Learned estimates of DFT results for real and hypothetical materials (not calculations):

Formula  Symmetry  Functional  Result
Br2 Cl2 Cs2 Ni1  P4/mmm  ML-r²SCAN+rVV10  hole effective mass mp* 2.66 m0
Li2B12H12  R-3  ML-r²SCAN+rVV10  hole effective mass mp* 6.9 m0
Ba4 Ca1 O15 Zr5  P4/m  ML-DFT-r2SCAN  hole effective mass mp* 2.62 m0
Au1 F6 Sr1  P-1  ML-DFT-r2SCAN  hole effective mass mp* 13.6 m0
Er2 H2 Nb2 O7  P-1  ML-DFT-r2SCAN  hole effective mass mp* 3.01 m0
Al1 Bi2 K2  P21/c  ML-r²SCAN+rVV10  hole effective mass mp* 1.22 m0
Hg1 Mg1 Te2  P2  ML-r²SCAN+rVV10  hole effective mass mp* 0.70 m0
Ca2 O4 Zr1  P4122  ML-DFT-r2SCAN  hole effective mass mp* 6.2 m0
Pt1 S1 Se1  C2/m  ML-HSE06 with spin-orbit coupling where it matters, averaged at 300 K, over all directions  avg. mh* at the HSE06 level 0.95 m0
C14H28Ti2O20  P-1  ML-r²SCAN+rVV10  hole effective mass mp* 8.9 m0
Bi3S5  C2/m  ML-r²SCAN+rVV10  hole effective mass mp* 0.85 m0
C12H8N2O7S  Cc  ML-r²SCAN+rVV10  hole effective mass mp* 9.9 m0